{"compound": "triclinic Mo2O11V2", "space_group": "P-1", "method": "ML-r2SCAN+U", "Young's modulus [GPa]": 96}
{"compound": "cubic InMgNiRu", "space_group": "F-43m", "method": "ML-r2SCAN", "ε2 at 0.75 eV excluding the intraband (Drude) term": 27}
{"compound": "BaCaSn2P2", "space_group": "P4mm", "method": "ML-r2SCAN+rVV10", "ε2 at 1 eV excluding the intraband (Drude) term": 4.2}
{"compound": "BaMgAl3", "space_group": "I-4m2", "method": "ML-r2SCAN", "Poisson's ratio (μ)": 0.19}
{"compound": "K4PtP2S8", "space_group": "P-1", "method": "ML-r2SCAN and r2SCAN+rVV10", "phonon contribution to the static permittivity": 3.2}
{"compound": "Hf6GaAs2", "space_group": "P-62m", "method": "ML-r2SCAN", "C13 [GPa]": 95}
{"compound": "Mg4TaV3N8", "space_group": "R-3m", "method": "ML-r2SCAN", "λ × ρ0 [×10⁻¹⁶ Ω m²]": 30}
{"compound": "monoclinic Al2Ca2PdZr2", "space_group": "C2/m", "method": "ML-r2SCAN", "smallest principal Drude plasma energy ħω_p [eV]": 1.7}
{"compound": "trigonal In2LaYZn2", "space_group": "P-3m1", "method": "ML-r2SCAN", "visible light transmittance of a 10 nm film [%]": 30}
{"compound": "tetragonal AuCu3Ho8Sc2", "space_group": "P4mm", "method": "ML-r2SCAN", "ε2 at 1.5 eV excluding the intraband (Drude) term": 20}
{"compound": "tetragonal Ag2HgO2", "space_group": "I4/mmm", "method": "ML-r2SCAN", "electron eff. mass (ab plane) [m_e]": 0.7}
{"compound": "orthorhombic Cd2KSb3Sr2", "space_group": "Pnma", "method": "ML-r2SCAN+rVV10 shifted to the HSE06 gap", "direct absorption onset at α = 10 μm⁻¹ [eV]": 2.0}
{"compound": "monoclinic Cr5RbS8", "space_group": "C2/m", "method": "ML-HSE06", "Δn": 0.31}
{"compound": "rhombohedral Bi2O6SrZr", "space_group": "R3", "system": "absolute temperature 300 K", "method": "ML-r2SCAN", "κ-weighted median phonon relaxation time [ps]": 5}
{"compound": "monoclinic ordered Sc2Ge0.75Si0.25Te", "space_group": "C2/c", "method": "ML-r2SCAN", "cohesive energy [eV per atom]": 4.8}
{"compound": "monoclinic Mg3O9Pt", "space_group": "Cc", "method": "ML-r2SCAN+U and HSE06", "largest squared electromechanical coupling coefficient for thickness vibration [%]": 1.1}
{"compound": "rhombohedral CuO6V3", "space_group": "R3", "method": "ML-r2SCAN", "energetic preference for ferromagnetism over the lowest-lying alternative ordering [meV per magnetic atom]": 5}
{"compound": "Ir6CoRh2", "space_group": "P21/c", "method": "ML-r2SCAN", "ρ × λ (best axis) [×10⁻¹⁶ Ω m²]": 8}
{"compound": "tetragonal Al8Ru5", "space_group": "I4/mmm", "method": "ML-r2SCAN", "magnetic polarization J [T]": 0.02}
{"compound": "orthorhombic CoNiZr", "space_group": "Imma", "method": "ML-r2SCAN", "D_calc [g/cm3]": 8.4}
{"compound": "monoclinic Ag2CdSSnTe3", "space_group": "Cm", "method": "ML-r2SCAN+rVV10 shifted to the HSE06 gap", "estimated energy difference ΔE (absorption onset minus band gap) [eV]": 0.06}
{"compound": "film of YGa6 on In2AsP(001)", "method": "ML-r2SCAN with HSE06 band edges", "remark": "this method failed a lab check", "Schottky barrier height for holes [eV]": 1.0}
{"compound": "La2RuO4I2", "space_group": "P-1", "method": "ML-r2SCAN+rVV10", "estimated Eg^dir (with SOC) [eV]": 0.8}
{"compound": "tetragonal BBi4Co9NRh9", "space_group": "P4/mmm", "method": "ML-r2SCAN", "ε2 at 0.5 eV excluding the intraband (Drude) term": 62}